Surrogate-model predictions

With ML-HSE06, we obtain for Ge on the Zr sublattice paired with Ni at an interstitial site at nearest-neighbour distance in monoclinic ZrO2 a stabilization energy of the pair in Ge_Zr(0) + Ni_i(0) → Ge_Zr–Ni_i(0) of 0.96 eV.